These calculated values have been blurred a little, so none is exact

approximate hybrid DFT (HSE06) run on anatase (titanium(IV) oxide), Nb_Ti-H_i finished: binding energy (positive = bound) for Nb_Ti^• + H_i^• → (Nb_Ti-H_i)^•• = -0.07 eV
approximate hybrid DFT (HSE06) run on 2H-tungsten(IV) sulfide (P63/mmc, No. 194), C_S-C_S finished: binding energy (positive = bound) for C_S′ + C_S′ → (C_S-C_S)′′ = 0.33 eV
approximate hybrid DFT (HSE06) run on 4H-carborundum (P63mc, No. 186), P_Si-O_i finished: binding energy (positive = bound) for P_Si^• + O_i^× → (P_Si-O_i)^• = 0.15 eV
approximate hybrid DFT (HSE06) run on wurtzite aluminium nitride, Hf_Al-Zr_Al finished: binding energy (positive = bound) for Hf_Al^• + Zr_Al^× → (Hf_Al-Zr_Al)^• = 0.72 eV
approximate hybrid DFT (HSE06) run on ferroelectric orthorhombic hafnium(IV) oxide, C_O-Y_Hf (remark: the host may rearrange around C_O–Y_Hf(+5); C_O–Y_Hf(+5) may not be converged; the host may rearrange around C_O(+6); C_O(+6) may not be converged; the host may rearrange around Y_Hf(+1)) finished: binding energy (positive = bound) for Fermi level at the host's own trapped hole's level = 0.17 eV
approximate hybrid DFT (HSE06) run on diamond cubic elemental silicon, Au_Si-C_i (remark: Au_Si–C_i(+1) can rearrange into a lower defect; Au_Si–C_i can rearrange into a lower defect) finished: binding energy (positive = bound) for Au_Si^× + C_i^• → (Au_Si-C_i)^• = 1.44 eV
approximate hybrid DFT (HSE06) run on wurtzite GaN (P63mc), Mn on Ga's site next to interstitial Li finished: binding energy (positive = bound) for E_F at the VBM = -0.76 eV
approximate hybrid DFT (HSE06) run on bixbyite In2O3 (Ia-3), Hf on In's site next to a vacancy of O finished: binding energy (positive = bound) for Hf_In^• + V_O^• → (Hf_In-V_O)^•• = -0.56 eV
approximate hybrid DFT (HSE06) run on sinoite (disilicon dinitride oxide), Al_Si-P_Si finished: binding energy (positive = bound) for Al_Si′ + P_Si^• → (Al_Si-P_Si)^× = 1.02 eV
approximate hybrid DFT (HSE06) run on β-trisilicon tetranitride, B_Si-V_N (remark: B_Si–v_N(-2) has rearranged away from the named sites) finished: binding energy (positive = bound) for B_Si′ + V_N′ → (B_Si-V_N)′′ = -0.31 eV
approximate hybrid DFT (HSE06) run on monoclinic ZrO2 (P21/c), La on Zr's site next to Si on Zr's site finished: binding energy (positive = bound) for La_Zr′ + Si_Zr^× → (La_Zr-Si_Zr)′ = 0.76 eV
approximate hybrid DFT (HSE06) run on h-BN (P63/mmc), B on N's site next to O on N's site finished: binding energy (positive = bound) for B_N^× + O_N^• → (B_N-O_N)^• = 0.09 eV